ML-r2SCAN predicts that Al0.45Na0.44Ti0.11Ox glass (remark: a learned potential made the glass) has a static dielectric constant ε_0 of 8.
ML-HSE06 predicts that K4CaZn3F12 (space group P63/m) has a predicted electronic band gap of 7.2 eV.
ML-r2SCAN+rVV10 gives InLuSe2 (space group R-3m) (at 300 K) a lattice contribution to thermal conductivity in the isotopically pure limit of 1.2 W/m·K.
ML-r2SCAN+rVV10 predicts that P63/mmc Li3P(0001) on Fddd Ag2SO4(011) (remark: this method failed a lab check) has an interface separation energy of 1.4 J m⁻².
ML-r2SCAN gives C2H4N6O (space group Pnn2, no. 34) an effective mass of holes of 9 m₀.
ML-r2SCAN+rVV10 predicts that monolayer ZrS3 on Co(0001) has an unrelaxed interfacial cleavage energy of 2.4 J m⁻².
ML-r2SCAN+rVV10, averaged at 300 K gives MoK2O4 (space group Im-3, no. 204) an avg. m_h* of 12 m₀.
ML-r2SCAN with HSE06 band edges gives the point defect C_N in GaMg2PN4 (space group Pmn2_1, no. 31) (remark: further charges may be stable) an E(1−/0) - E_VBM of 2.0 eV.
ML-r2SCAN gives Tl2MgPdF6 (space group C2/m) an effective mass of holes of 3 m₀.
ML-r2SCAN+rVV10 predicts that monolayer SnS2 on Zr(0001) has an unrelaxed interfacial cleavage energy of 8.7 J m⁻².
ML-r2SCAN predicts that Sc2Pd4Si3Fe (space group P-4m2, no. 115) has an intraband plasma frequency of 3.2 eV.
ML-r2SCAN+U predicts that the (101) surface of Mn2CrSbO6 (space group P21/c) has a surface energy per unit area of 1.3 J m⁻².
ML-r2SCAN+U predicts that a (10-2)-oriented surface of GaMgSrF7 (space group P2_1/c, no. 14) has a surface energy per unit area of 0.6 J m⁻².
ML-r2SCAN with HSE06's shift predicts that In–S glass (9 at.% In and 91 at.% S) (remark: a learned potential made the glass; this method failed a lab check) has a predicted E_Tauc of 2.1 eV.
ML-r2SCAN+rVV10 predicts that AlMgAsTe (space group R3m, no. 160) (T = 300 K) has a lattice contribution to thermal conductivity in the isotopically pure limit of 24 W/m·K.
ML-HSE06 predicts that YbSi2Sb2 (space group I-4m2, no. 119) has a predicted electronic band gap of 0.0 eV.